Surrogate-model predictions:

Compound	Space group	Case	Theory	Remark	Result
Pt3Co2O8	R-3m, rhombohedral	-	ML-r²SCAN+U	-	shear modulus 48 GPa
Rb2AsBr5	I4mm, tetragonal	-	ML-r²SCAN+rVV10	-	effective mass of a hole (m*h) 1.9 mₑ
Ti5Li2P8	C2/m, monoclinic	-	ML-r2SCAN	-	shear modulus 60 GPa
TlGdSe2	R-3m	Gd and Tl on each other's sites, charge: 0	ML-r²SCAN+rVV10	-	site-exchange energy for two neighboring atoms 1.8 eV
PbHfO3/PbTiO3 interface (substrate: AgNbO3(001))	-	-	an ML model of a dielectric-dependent hybrid with spin–orbit coupling	this method failed a lab check	conduction band offset of PbTiO3 with respect to PbHfO3 -0.5 eV
Mo2LuLiO8	P-1, triclinic	-	ML-r2SCAN	-	estimated bandgap 3.5 eV
Cu3ZnAsP4O3	Pna21, orthorhombic	hydrogen interstitial (H_i)	an ML model of the study of a defect (r²SCAN, against HSE06's band edges)	further charges may be stable	formation energy of the defect with the Fermi level at mid-gap, under growth conditions that favour it 1.3 eV
cubic PrH2(111)/B2 PrCd(110)	-	-	ML-r²SCAN+rVV10	this method failed a lab check	work of separation 1.4 J/m²